Predictions of a model fitted to DFT for materials that may not exist (not first-principles results)

crystal	space group	method	predicted band gap [eV]
Sr2CaLa2Ge3Te12	P1	ML-HSE06	0.92
C15H9BrMnN3O3	P-1	ML-HSE06	3.01